Estimates, from a fitted model

For each compound: ML-estimated second-order elastic constant C13 [GPa]; ML-estimated shear modulus [GPa]
lithium aluminum sulfide (LiAlS2): 41.0 23.4
Er3In2H9O12: 59 39.9
scandium aluminum nitride (Sc0.5Al0.5N): 122 109
Nb-Al compound Nb3Al2: 100 95
iron manganese oxide (Fe1.97Mn0.03O3): 143 79
silver oxide (AgO3): 25.2 18.2
Ba(HSe)2: 13.0 8.8
Se0.2Rh0.8: 164 69
gadolinium platinum gallium germanide (GdPtGa3Ge) (#139): 69 48.4
CaCo(CO3)2 (#148): 65 46.3
KAlTe2: 9.5 12.3
cesium arsenide (CsAs3): 9.5 6.6
LaMgTeF3: 39.5 32.6
MnCl4: 7.3 7.7
Mg0.94Ge0.06Zn2: 31.3 34.4
SrMg(CO3)2: 55 40.4
potassium arsenide (KAs2): 11.6 9.0
TiGeO4: 158 97
KRbSO4: 18.2 14.8
lanthanum tantalum oxide (LaTa7O19): 113 40.9
manganese silicide (MnSi2) (#180): 77 133
magnesium zirconium oxide (Mg2ZrO4): 84 88
AlCuBrF4: 26.9 26.5
Be0.8Ni0.2O: 111 130